vanadium oxytrifluoride (space group #1) was studied in ML-r2SCAN+rVV10, where its predicted VBM–CBM gap equals 3.38 eV. Within ML-r2SCAN with HSE06's shift, amorphous 72.2GeO<sub>2</sub>-18.3Nb<sub>2</sub>O<sub>5</sub>-9.5HfO<sub>2</sub> (mol%) (remark: a learned potential made the glass; this method failed a lab check) is found to have a predicted E<sub>Tauc</sub> of 4.72 eV. 1L-GeS contacted by HfTe<sub>2</sub> was studied in ML-r2SCAN+rVV10 with HSE06 band edges (remark: this method failed a lab check), where its Schottky barrier height for electrons equals 1.72 eV. ZnLaMnTaO<sub>6</sub> (space group #7) was studied in ML-r2SCAN+U and HSE06, where its high-frequency dielectric constant equals 4.41. Within ML-r²SCAN, Rb<sub>2</sub>AgScF<sub>6</sub> (space group #161) is found to have a hole mass of 12.2 m_e. Within ML-r²SCAN, VNb<sub>5</sub>Ir<sub>6</sub> (space group #71) is found to have a plasma energy of 4.72 eV. Within ML-r²SCAN, a neutral Sc vacancy in Sc3Cr3Co8Ni2Sb14 (space group P-4m2) (Sc-rich) is found to have a formation enthalpy of 2.63 eV. Ba<sub>3</sub>GeO (space group #74) was studied in ML-GGA-PBEsol, where its high-frequency dielectric constant equals 18.7. Zn2OsO4 (space group I-42d) (temperature: 300) was studied in ML-r²SCAN, where its directionally averaged lattice thermal conductivity κ<sub>l</sub> at 300 K for a monoisotopic composition (Peierls–Boltzmann equation, r2SCAN) equals 7.8 W/mK. Within ML-r2SCAN+rVV10, Fr3RaPt2SnAs3 (space group Pm) is found to have a compression modulus of 26.0 GPa. Within ML-r2SCAN+rVV10, a-Te<sub>19</sub>In<sub>3</sub>Se<sub>78</sub> (remark: a learned potential made the glass) is found to have an elastic modulus (E) of 14.6 GPa. ScTi7Ir2N4 (space group Cmcm) was studied in ML-HSE, where its predicted VBM–CBM gap equals 0.00 eV. Within ML-GW (G0W0@r2SCAN+U), lithium hafnate (space group #15) is found to have a predicted VBM–CBM gap of 7.11 eV. A dilute Ge solute in Ga (space group I4/mmm) was studied in ML-r²SCAN, where its dissolution energy from the elemental solute equals 0.61 eV. Within ML-r²SCAN, HfRh<sub>2</sub>Sn<sub>2</sub> (001) (space group #139) is found to have a vacuum work function of 4.22 eV. Within ML-r2SCAN with HSE06 band edges, a vacancy on the O sublattice (V<sub>O</sub>) in Lu<sub>3</sub>TaSb<sub>2</sub>Se<sub>8</sub>O<sub>4</sub> (space group #5) (remark: further charges may be stable) is found to have a transition level ε(+/0) measured from the VBM of 0.97 eV. ZrTi7N8 (space group Fm-3m) was studied in ML-r²SCAN, where its predicted VBM–CBM gap equals 0.00 eV. K<sub>3</sub>In<sub>4</sub>Bi<sub>4</sub> (space group #71) was studied in ML-GGA-PBEsol, where its electron-phonon resistivity at 300 K equals 79 μΩ·cm. amorphous 54SiO<sub>2</sub>-46MgO (mol%) was studied in ML-r²SCAN (remark: a learned potential made the glass), where its predicted gap with tail states equals 4.29 eV. amorphous 90Al<sub>2</sub>O<sub>3</sub>-10Nb<sub>2</sub>O<sub>5</sub> (mol%) was studied in ML-r2SCAN+rVV10 (remark: a learned potential made the glass), where its elastic modulus (E) equals 157 GPa. Within ML-r²SCAN, Ba3Sr2Sc2Si2O12 (space group P21) is found to have an electron effective mass m* of 1.08 m_e. Within ML-HSE, Sc<sub>7</sub>Ga(AsO<sub>4</sub>)<sub>8</sub> (100) (space group #121) (from the bulk band edges) is found to have an E<sub>vac</sub> − E<sub>VBM</sub> of 9.07 eV. Within ML-r²SCAN, a dilute solid solution of scandium in silver (space group #225) is found to have a dissolution energy from the elemental solute of -0.50 eV. Ca<sub>2</sub>Zr<sub>9</sub>Ti<sub>2</sub>N<sub>16</sub> (space group #10) was studied in ML-r²SCAN, where its shear modulus μ equals 97 GPa. Within ML-r²SCAN, the Ni<sub>2</sub>In/ZnS(110) interface is found to have a specific interface energy γ<sub>i</sub> of 0.52 J/m^2. Tm<sub>3</sub>AlCr<sub>2</sub>B<sub>12</sub> (010) (space group #65) was studied in ML-r²SCAN, where its vacuum work function equals 3.92 eV. a trigonal Ta<sub>2</sub>C(0001) contact on cubic ZrOS(100) was studied in ML-r2SCAN+rVV10 with HSE06 band edges (remark: this method failed a lab check), where its Schottky barrier height for electrons equals 0.69 eV. the NbGe<sub>2</sub>/InGaP<sub>2</sub>(001) interface was studied in ML-r2SCAN with HSE06 band edges (remark: this method failed a lab check), where its Schottky barrier height for electrons equals 0.84 eV. a-Si<sub>0.68</sub>Ta<sub>0.32</sub>O<sub>1.971</sub>N<sub>0.126</sub> was studied in ML-r²SCAN (remark: a learned potential made the glass), where its formation energy E<sub>f</sub> equals -2.78 eV per atom. Within ML-HSE, N on the Te site (N<sub>Te</sub>) in arsenic telluride (space group #12) (remark: further charges may be stable) is found to have an acceptor ionization energy (0/−) of 0.02 eV. LaZr<sub>2</sub>NbPd<sub>4</sub> (space group #123) was studied in ML-r²SCAN, where its formation energy equals -0.51 eV per atom. β-Ga<sub>2</sub>O<sub>3</sub>/β-Al<sub>1.5</sub>Ga<sub>0.5</sub>O<sub>3</sub>, (010) orientation, at the in-plane lattice constant of β-Ga<sub>2</sub>O<sub>3</sub> was studied in an ML model of a dielectric-dependent hybrid with spin–orbit coupling (remark: this method failed a lab check), where its conduction band step from β-Ga<sub>2</sub>O<sub>3</sub> to β-Al<sub>1.5</sub>Ga<sub>0.5</sub>O<sub>3</sub> equals 1.46 eV.